Estimates for ideal, clean interfaces

At the ML-estimated r²SCAN+rVV10 level, P63mc PbI2(0001) on P63mc CdS(0001)A shows a W_sep of 0.76 J m-2.
According to ML-estimated r²SCAN+rVV10, P21/m Ir4Si5(100) on P63/mmc Ho(0001) has a W_sep of 3.82 J m-2.
According to ML-estimated r²SCAN+rVV10, Cu3Ge(001) (Pmmn) on TiB2(0001) (P6/mmm) has a W_sep of 4.37 J m-2.
At the ML-estimated r²SCAN+rVV10 level, Ta3B2(111) (P4/mbm) on LaSeF(10-12) (P6_3/mmc) (remark: this method failed a lab check: work of separation) shows a W_sep of 1.91 J m-2.
According to ML-estimated r²SCAN+rVV10, IrO2(100) (P4_2/mnm) on CoPt(001) (P4/mmm) has a W_sep of 3.56 J m-2.
According to ML-estimated r²SCAN+rVV10, Pm-3n V3Si(110) on P2/c MgWO4(010) (remark: this method failed a lab check: work of separation) has a W_sep of 1.97 J m-2.
At the ML-estimated r²SCAN+rVV10 level, Zr(0001) on TaN(110) (rock salt structure) (remark: this method has passed no lab check, and failed one on pairs that react) shows a W_sep of 4.33 J m-2.
At the ML-estimated r²SCAN+rVV10 level, PdCoO2(01-12) (R-3m) on Ba2ZrS4(110) (I4/mmm) (remark: this method failed a lab check: work of separation) shows a W_sep of 1.18 J m-2.
At the ML-estimated r²SCAN+rVV10 level, MoO2(010) (P2_1/c) on Sc2C(0001) (P-3m1) shows a W_sep of 3.93 J m-2.
At the ML-estimated r²SCAN+rVV10 level, Au(111) on TiC(110) (rock salt structure) (remark: this method has passed no lab check, and failed one on pairs that react) shows a W_sep of 2.88 J m-2.
According to ML-estimated r²SCAN+rVV10, RhTe(10-10) (P6_3/mmc) on MnGa(001) (P4/mmm) has a W_sep of 2.76 J m-2.
According to ML-estimated r²SCAN+rVV10, Rh(110) (Fm-3m) on RbErS2(10-11) (R-3m) (remark: this method failed a lab check: work of separation) has a W_sep of 1.4 J m-2.
At the ML-estimated r²SCAN+rVV10 level, I4/mmm Ba2ZnN2(001) on P-42m AgIn5Se8(001) shows a W_sep of 0.89 J m-2.
At the ML-estimated r²SCAN+rVV10 level, FeB(210) (Pnma) on SrMg(100) (Pm-3m) shows a W_sep of 2.27 J m-2.
According to ML-estimated r²SCAN+rVV10, Pnma Fe3C(110) on Fm-3m Ac(111) has a W_sep of 2.54 J m-2.
According to ML-estimated r²SCAN+rVV10, Ni3P(110) (I-4) on BaTiO3(100) (P4mm) (remark: this method failed a lab check: work of separation) has a W_sep of 1.28 J m-2.
According to ML-estimated r²SCAN+rVV10, P6/mmm TiB2(10-11) on Fm-3m ScSb(100) has a W_sep of 2.13 J m-2.
According to ML-estimated r²SCAN+rVV10, Hf(0001) (P6_3/mmc) on TiSi(001) (Pnma) has a W_sep of 3.47 J m-2.
According to ML-estimated r²SCAN+rVV10, TiSi2(111) (Fddd) on Cu2SnTe3(010) (Imm2) has a W_sep of 0.93 J m-2.
According to ML-estimated r²SCAN+rVV10, Ba2CaWO6(110) (I4/m) on RbGeI3(100) (Pm-3m) has a W_sep of 0.86 J m-2.
At the ML-estimated r²SCAN+rVV10 level, Co2FeAl(110) (Fm-3m) on Ti2GaN(0001) (P6_3/mmc) shows a W_sep of 5.1 J m-2.
According to ML-estimated r²SCAN+rVV10, BaAl2O4(0001) (P6_322) on GeSe(100) (Pnma) has a W_sep of 0.7 J m-2.
At the ML-estimated r²SCAN+rVV10 level, P4/mmm CuAu(001) on Pm-3m Ca3SnO(110) (remark: this method failed a lab check: work of separation) shows a W_sep of 2.22 J m-2.
According to ML-estimated r²SCAN+rVV10, Cu2GeTe3(121) (Imm2) on Zn2PN3(100) (Cmc2_1) (remark: this method failed a lab check: work of separation) has a W_sep of 0.65 J m-2.
According to ML-estimated r²SCAN+rVV10, ScAl3(110) (Pm-3m) on Li(100) (Im-3m) has a W_sep of 1.65 J m-2.
According to ML-estimated r²SCAN+rVV10, ZrCoBi(110) (F-43m) on HfS3(001) (P2_1/m) has a W_sep of 1.26 J m-2.
At the ML-estimated r²SCAN+rVV10 level, Ce(111) on ZrO2(110) (polar orthorhombic hafnia structure) (remark: this method failed a lab check: a work of adhesion's change between two substrates) shows a W_sep of 2.05 J m-2.
At the ML-estimated r²SCAN+rVV10 level, Pd2Si(0001) (P-62m) on Zr3Al3C5(0001) (P6_3/mmc) shows a W_sep of 2.92 J m-2.
According to ML-estimated r²SCAN+rVV10, I4/mmm HfH2(101) on R-3m PtCoO2(01-12) has a W_sep of 2.98 J m-2.
According to ML-estimated r²SCAN+rVV10, Ni3S2(10-11) (R32) on LaOBr(001) (P4/nmm) (remark: this method failed a lab check: work of separation) has a W_sep of 0.67 J m-2.
At the ML-estimated r²SCAN+rVV10 level, LiZn(100) (Fd-3m) on RuAl(110) (Pm-3m) shows a W_sep of 2.92 J m-2.
According to ML-estimated r²SCAN+rVV10, TaN(11-20) (P-62m) on AgInSe2(110) (I-42d) (remark: this method failed a lab check: work of separation) has a W_sep of 0.59 J m-2.